| crystal | symmetry | functional | room-temperature resistivity [micro-ohm cm] |
|---|---|---|---|
| V10Si6C | P-31m | ML-r2SCAN meta-GGA | 52 |
| Y7Ti2N5 | Immm | ML-r2SCAN meta-GGA | 67 |
| TiAu6Al2 | R3m | ML-DFT (PBEsol) | 45.8 |
| LaPt5 | P6/mmm | ML-r2SCAN meta-GGA | 23.8 |
| MoPd5Au2 | I4/mmm | ML-r2SCAN meta-GGA | 27.8 |
| RbNaBi3O6 | C2/m | ML-r2SCAN meta-GGA | 82 |
| Ta7Ti14GaGe2 | I4/mmm | ML-r2SCAN meta-GGA | 143 |
| Fe5Mn3 | Cmmm | ML-DFT (PBEsol) | 33.5 |
| Y4Mg2SiSn3 | Immm | ML-r2SCAN meta-GGA | 55 |
| Y5SiSe4 | I4/m | ML-r2SCAN meta-GGA | 24.2 |
| Ho2Pt2Pb | P4/mbm | ML-r2SCAN meta-GGA | 25.3 |
| La16MnCo6Ir | Ima2 | ML-r2SCAN meta-GGA | 244 |
| La3Mg3Pt6C2N | I-4m2 | ML-r2SCAN meta-GGA | 48 |
| Ti3Zn5Co3Ni5 | R-3m | ML-DFT (PBEsol) | 36.0 |
| Rh2Zn3 | Pmmn | ML-r2SCAN meta-GGA | 10.4 |
| PdSAl2 | R-3m | ML-DFT (PBEsol) | 20.5 |